crystal; space group; functional; electron effective mass for density of states calculations [m0]
LiZnTiF7; R3, #146; ML-DFT-r2SCAN; 30
KU2S6; R32; ML-r²SCAN+rVV10; 12.2
Rb2Sn(O2)Cl4; Cm, #8; ML-r²SCAN+rVV10; 1.20
Cs2NaAs; P6_3/mmc, #194; ML-r²SCAN+rVV10; 0.172
Na3HF2; Pmmn, #59; ML-DFT-r2SCAN; 0.78
PdSiS4; C2/m, #12; ML-HSE06 + SOC; 1.46
Sr3ScAlSi3O12; P-1; ML-DFT-r2SCAN; 0.77
Fe4As6ON12; I-43m, #217; ML-DFT-r2SCAN; 1.46
Mg4MnZn3Hg2Se10; C2, #5; ML-r²SCAN+rVV10; 0.156
KLuSnS4; P21; ML-r²SCAN+rVV10; 1.11
C7H4CoO2S; C2/c, #15; ML-r²SCAN+rVV10; 7.5
C12H9N3O2S; P-1, #2; ML-r²SCAN+rVV10; 7.1
Ag2MgSiTeSe3; Cm; ML-r²SCAN+rVV10; 0.164
Ge20H38P2S8; P-1, #2; ML-r²SCAN+rVV10; 2.31
CaCoWF6; P312; ML-r²SCAN+U; 22.7
ErCrO4; I4_1/a, #88; ML-r²SCAN+U; 2.42
Ca2BiNiO6; I4/m, #87; ML-r²SCAN+U; 2.40
Rb3NaBr4; I4/mmm, #139; ML-r²SCAN+rVV10; 0.37
RbKB2Cl8; R-3m; ML-r²SCAN+rVV10; 0.86
SrCaHfSiO6; R-3; ML-DFT-r2SCAN; 2.08
Tl2SiTeP2Se2; R3m, #160; ML-r²SCAN+rVV10; 0.59
C16H14ISb3O2; P1, #1; ML-r²SCAN+rVV10; 4.1
Rb2CrH5; P4/mmm, #123; ML-DFT-r2SCAN; 2.12
In7GaSb8; Ccc2, #37; ML-r²SCAN+rVV10; 0.048
RbBa2UO5; Immm, #71; ML-r²SCAN+U; 2.25
C6H12ClNO2; P2_1, #4; ML-r²SCAN+rVV10; 5.4
CuPt(CN)4; Cmcm, #63; ML-r²SCAN+rVV10; 7.1
KGdZrO4; P-421m; ML-DFT-r2SCAN; 1.34
C9H18B10; P-1, #2; ML-r²SCAN+rVV10; 9.5
C6H6Hg2O6; C2/m; ML-r²SCAN+rVV10; 3.1
C8H6FN3Te2S4; P-1, #2; ML-r²SCAN+rVV10; 4.3
manganese(II) sulfite; P2_1/c, #14; ML-r²SCAN+U; 8.4